Machine-learning estimates, not calculations

According to surrogate HSE06, the complex formed by substitutional yttrium on the hafnium site and the iron interstitial (Y_Hf–Fe_i) in monoclinic HfO2 [P21/c] (remark: shallow levels aren't counted) has a donor level (+/0) above Ev of 2.59 eV.
At the estimated HSE06 level, the complex formed by substitutional gallium on the aluminum site and substitutional manganese on the aluminum site (Ga_Al–Mn_Al) in theta-Al2O3 [C2/m] (remark: shallow levels aren't counted) shows a double donor level (2+/+) above Ev of 0.55 eV.
According to surrogate HSE06, the complex formed by the beryllium interstitial and the oxygen interstitial (Be_i–O_i) in β-Si3N4 (remark: shallow levels aren't counted) has a donor level (+/0) above Ev of 0.89 eV.